Estimates, from a fitted model

Columns: ML-estimated electron affinity [electronvolts]; ML-estimated band-gap energy [eV]; ML-estimated isotropic shear modulus [GPa]
SnCl$_4$ (tin tetrachloride) 4.05, 4.64, 4.6
TeH$_{10}$CBr$_4$N$_2$ 3.46, 2.14, 5.6
GaBi2BrO2F4 (C2/c) 3.65, 3.29, 27
Sr$_2$AgCeBr$_3$N$_2$ 3.40, 2.12, 23
Cs$_9$In$_3$BAs$_7$ 1.25, 1.18, 7.0
EuO6 4.60, 2.04, 15
Cs$_{0.75}$Rb$_{0.25}$K$_2$Sb (No. 225) 0.97, 1.10, 7.8
Sb$_4$Si$_3$ (No. 220) 4.20, 0.65, 23
AlN$_{0.95}$Ru$_{0.05}$ 2.31, 4.16, 120
LaCsNa$_2$Sb$_2$ 1.52, 0.92, 14
Zn$_{0.56}$Sn$_{1.44}$N$_2$ 4.31, 1.38, 75
Ge$_{0.96}$Si$_{0.04}$O$_2$ 5.46, 4.94, 41
EuBr$_3$ (europium(III) bromide) 5.03, 2.45, 11
AlH$_2$SC$_3$Cl$_3$N 3.02, 4.00, 5.7
TlBr$_3$ (thallium(III) bromide) 5.28, 2.18, 5.7
FSnSi$_2$ON$_3$ 3.78, 4.11, 62